Machine-learned estimates follow: all values approximate what the named method would give, and none is a calculation or measurement. Some random noise has been added.

In estimated r2SCAN+rVV10, the relaxed interfacial work of separation associated with the Ni(111)/Pt-ended PtCoO2(0001) (delafossite structure) interface after the addition of 14.6 atoms of Cl per square nanometre (remark: this method has passed no lab check, and failed one on pairs that react) is about 1.7 J/m².
For an overlayer of Ce(111) on delafossite-type PtCoO2(11-20) with 0.89 ML of Zr at the buried interface (remark: not checked against measurements), the estimated r2SCAN work of separation (relaxed, with the impurity staying on whichever surface gives the lower energy) is about 1.9 J/m².
Within estimated r2SCAN+rVV10, the work of separation (relaxed, with the impurity staying on whichever surface gives the lower energy) for rutile-type IrO2(101) coated with Pd(111), with H at 1/2 monolayer coverage at the boundary (remark: this method has passed no lab check, and failed one on pairs that react) comes to 1.70 J/m2.
If estimated r2SCAN is used for the Pb(111)/Si-ended RuSi(111) (caesium chloride structure) boundary decorated with 6.8 atoms/nm² of Cl (remark: not checked against measurements), the resulting relaxed separation work (lower of the values for leaving the impurity on the film or on the substrate) is 0.3 J/m2.
This section concerns the In(101)-on-ZrO2(001) (tetragonal zirconia structure) interface carrying 10.6 atoms/nm² of Cl (remark: this method failed a lab check: a work of adhesion's change between two substrates), whose work of separation (relaxed, with the impurity staying on whichever surface gives the lower energy) in estimated r2SCAN+rVV10 is about 0.8 J/m2.
The estimated r2SCAN+rVV10 data give the interfacial work of separation for Os(0001) bonded to PdCoO2(01-12) (delafossite structure) with Mg at a coverage of 0.17 ML in between (remark: this method has passed no lab check, and failed one on pairs that react) as 1.3 J/m2.
When a film of Cd(0001) on litharge-type SnO(001) with S impurities at 6.1e14 cm⁻² at the interface (remark: this method failed a lab check: a work of adhesion's change between two substrates) is treated with estimated r2SCAN+rVV10, the relaxed interfacial work of separation is 0.43 J/m2.
Q: What is the estimated r2SCAN+rVV10 film-substrate work of separation (including relaxation, with the impurity remaining on the surface where it is more stable) for the Al3Sc(111)/TiSi2(111) (C54 structure) boundary decorated with 12.6 atoms/nm² of F (remark: this method has passed no lab check, and failed one on pairs that react)? A: about 0.5 J/m2.
Entry for the interface between Sn(100) and Ta2O5(100) (B-type pentoxide structure) containing 1/3 ML of N (remark: this method failed a lab check: a work of adhesion's change between two substrates): estimated r2SCAN+rVV10 relaxed separation work = 0.8 J/m².
In estimated r2SCAN+rVV10, the relaxed adhesion energy (work per area to split the interface, minimized over which surface keeps the impurity) associated with an interface holding F at a dose of 6.9e14 cm^-2 between Rh(001) and baddeleyite-type HfO2(-111) (remark: this method failed a lab check: a work of adhesion's change between two substrates) is 2.0 J/m².
